# Surrogate-model predictions

When non-crystalline BC:H (7 at.% B, 73 at.% C and 20 at.% H, ρ = 2.076 g/cm³) is calculated with ML-r2SCAN+rVV10 (remark: a learned potential made the glass), the modulus of elasticity in tension is 212 GPa.